| Formula | Space group | Theory | Maximum longitudinal piezoelectric stress coefficient [C/m²] |
|---|---|---|---|
| RbGaO₂ | Pna2₁, No. 33 | ML-r2SCAN meta-GGA | 0.4 |
| HgGaAlS₄ | I-4, No. 82 | ML-r2SCAN meta-GGA | 0.3 |
| La₄Gd₆Si₆Ge₄O₃₅ | P4₃2₁2, No. 96 | ML-r2SCAN meta-GGA | 0.1 |
| Ag₂InAlSe₂S₂ | C2, No. 5 | ML-r2SCAN meta-GGA | 0.3 |